Surrogate-model predictions

RuAl(110)/Sn(110) interface by ML-predicted r2SCAN+rVV10 → work of separation 2.58 J/m²
NbRh3(100)/hexagonal BN(0001) interface by ML-predicted r2SCAN+rVV10 (remark: this method failed a lab check: work of separation) → work of separation 0.84 J/m²
TaGe2(0001)/LaGa2(0001) interface by ML-predicted r2SCAN+rVV10 → work of separation 2.66 J/m²
I-42d CdSnAs2(100) on P4/nmm ThOTe(001) by ML-predicted r2SCAN+rVV10 → work of separation 0.38 J/m²